Predictions of a model fitted to DFT for known or invented materials (not calculations)

- BiBr6MgRb in P312: ML-r2SCAN shifted to the HSE06 gap+SOC ordinary index no at 589 nm (E ⊥ c) 2.11
- IrNi in C2/m: ML-r2SCAN meta-GGA root-mean-square Fermi velocity 3.28 ×10⁵ m/s